Surrogate-model predictions

Q: What does ML-r2SCAN+rVV10 give for a Mg (10-11)/CoSn2 (101) junction?
A: The work of separation per unit area is 1.47 J m⁻².

Q: What does ML-r2SCAN+rVV10 give for a V3Si (100)/BP (100) junction (remark: this method failed a lab check: work of separation)?
A: The work of separation per unit area is 4.75 J m⁻².

Task: estimate the ML-r2SCAN+rVV10 result for the Sn (100)/TaN-terminated Ta2N (11−21) interface (remark: this method has passed no lab check, and failed one on pairs that react).
Answer: interface separation energy 2.39 J m⁻²

Task: estimate the ML-r2SCAN+rVV10 result for a BaZnOS (010)/KN3 (001) junction.
Answer: work of separation per unit area 0.53 J m⁻²

Q: What does ML-r2SCAN+rVV10 give for a PdCu3 (100)/SiO2 (001) [P41212] junction (remark: this method failed a lab check: work of separation)?
A: The work of separation per unit area is 1.69 J m⁻².

Task: estimate the ML-r2SCAN+rVV10 result for an YTaO4 (001)/CdP2 (100) junction.
Answer: work of separation per unit area 0.76 J m⁻²

Q: What does ML-r2SCAN+rVV10 give for the Ga (010)/LaInO3 (001) interface (remark: this method failed a lab check: a work of adhesion's change between two substrates)?
A: The interface separation energy is 1.41 J m⁻².

Q: What does ML-r2SCAN+rVV10 give for Ce(001) on Ta-ended TaN(10−11) (tungsten carbide structure) (remark: this method has passed no lab check, and failed one on pairs that react)?
A: The interface separation energy is 3.16 J m⁻².

Q: What does ML-r2SCAN+rVV10 give for a SrTa2O6 (001)/PbSe (110) junction?
A: The work of separation per unit area is 0.57 J m⁻².

Task: estimate the ML-r2SCAN+rVV10 result for a CuMnAs (001)/CaSb2O6 (10-12) junction (remark: this method failed a lab check: work of separation).
Answer: work of separation per unit area 1.78 J m⁻²

Task: estimate the ML-r2SCAN+rVV10 result for P63/mmc Zr2InN(0001) on Pm-3n V3Ge(111).
Answer: work of separation per unit area 4.09 J m⁻²

Task: estimate the ML-r2SCAN+rVV10 result for a Cu (100)/NdSF (001) junction (remark: this method failed a lab check: work of separation).
Answer: work of separation per unit area 1.32 J m⁻²